B4C(010) with a Fe(110) overlayer by ML-r2SCAN+rVV10 with HSE06 band edges (remark: this method failed a lab check) → electron barrier 2.30 eV
TlCd(NO2)3 [No. 146], substitutional Cl impurity at the O site (Cl_O) by ML-r2SCAN with HSE06 band edges (remark: further charges may be stable) → transition level above valence band (+1/0) 1.02 eV
P6322 BaAl2O4(0001) on C2/c Nb2O5(100), fit 3 by ML-r2SCAN+rVV10 with HSE06 band edges → valence offset (film less substrate) -0.06 eV
Yb3Si5/CdTe(001) by ML-r²SCAN → interface energy 0.14 J/m²